These calculated values have been blurred a little, so none is exact

Q: What does approximate HSE06 give for the Sc_Hf-F_i complex in baddeleyite-type HfO2 (remark: Sc_Hf–F_i(0) can rearrange into a lower defect; the host may rearrange around Sc_Hf–F_i(0); Sc_Hf–F_i can rearrange into a lower defect; the host may rearrange around F_i(0); F_i can rearrange into a lower defect)?
A: The pairing energy (isolated defects minus complex) for neutral pair from neutral constituents is 1.24 eV.

Task: estimate the approximate HSE06 result for the P_Ge-P_Si complex in zinc-blende SiGe (an ordered alloy) (remark: P_Ge–P_Si(+2) can rearrange into a lower defect; P_Ge–P_Si can rearrange into a lower defect).
Answer: double donor level (2+/1+) below E_c 1.25 eV

Q: What does approximate HSE06 give for the F_i-H_i complex in monoclinic ZrO2 (P2_1/c, monoclinic) (remark: F_i–H_i can rearrange into a lower defect)?
A: The transition level (0/2-) above E_v is 4.18 eV.

Q: What does approximate HSE06 give for the Bi_Si-N_i complex in Si?
A: The double donor level (2+/1+) above E_v is 0.12 eV.